ML estimates for known or invented materials

formula	symmetry	case	theory	remark	result
Sc$_{3}$Ru$_{2}$PdGa$_{3}$	P-62m	-	ML-r2SCAN	-	K$_{0}$ 130 GPa
amorphous As19Ge13Te50S18	-	-	ML-r2SCAN+rVV10	a learned potential made the glass	energy of formation ΔE$_{f}$ 0.01 eV per atom
Mg$_{4}$Te$_{2}$SeS	I-42m	$\mathrm{N_{Te}}$ center	an ML model of the study of a defect (r2SCAN+rVV10, against HSE06's band edges, with one trapped carrier's self-interaction removed)	further charges may be stable	defect formation energy at mid-gap under the most favorable growth conditions 1.56 eV
NaAl(SeO$_{4}$)$_{2}$	C2/m	-	ML-r2SCAN	-	K$_{0}$ 46.5 GPa
Sc2MoZn3	P63/mmc	(10-12) surface	ML-r2SCAN	-	specific surface energy 1.59 J/m^2
OsF6	Pnma	-	ML-r2SCAN+rVV10	-	estimated E$_{gap}$ 0.55 eV
Cu$_{12}$W$_{3}$O$_{16}$(TeO$_{4}$)$_{5}$	Pm	-	ML-HSE06	-	estimated E$_{gap}$ 2.99 eV
Ba$_{3}$ScZnGa$_{9}$	Immm	(101)-oriented surface	ML-r2SCAN	-	specific surface energy 0.77 J/m^2
crystalline Zr$_{3}$MoN$_{4}$/amorphous HfO$_{2}$ interface, with 4.5 interfacial O atoms per nm²	-	-	ML-r2SCAN	a learned potential made the glass	work of separation with slabs frozen at the interface geometry 4.97 J/m^2
amorphous Zr$_{0.5}$Tm$_{0.5}$O$_{1.5}$N$_{0.17}$/1L-MoTe$_{2}$ interface	-	-	ML-r2SCAN with hybrid band edges	a learned potential made the glass; this method failed a lab check; 4f levels left out	electron tunneling barrier 2.12 eV
amorphous Ni49Cu27B20Al4	-	-	ML-r2SCAN	a learned potential made the glass; the modulus is about 15% above a fully relaxed glass's	Young's modulus 122 GPa
Al$_{5}$C$_{3}$P	P6$_{3}$/mmc	$\mathrm{P_{C}}$ center, in the growth that favours it most	ML-r2SCAN with HSE06 band edges	further charges may be stable	E$_{form}$ (E$_{F}$ at midgap) 0.78 eV
Sc$_{2}$Al$_{3}$V$_{5}$Cr$_{4}$C$_{7}$	C2/c	-	ML-r2SCAN	-	estimated E$_{gap}$ 0.00 eV
Sc$_{2}$V$_{5}$Rh$_{6}$Sn$_{2}$Sb$_{5}$	P-3m1	-	ML-r2SCAN	-	formation enthalpy -0.60 eV per atom
non-crystalline ZrSiAlON (17.2 at.% Zr, 13.5 at.% Si, 6.7 at.% Al, 45.1 at.% O and 17.5 at.% N)	-	-	ML-r2SCAN+rVV10	a learned potential made the glass	density ρ 4.17 g cm⁻³
Tl$_{2}$V$_{9}$Ga$_{3}$O$_{26}$	P2$_{1}$/c	at 300 K	ML-r2SCAN+U	-	lattice thermal conductivity without isotope scattering 1.15 W/mK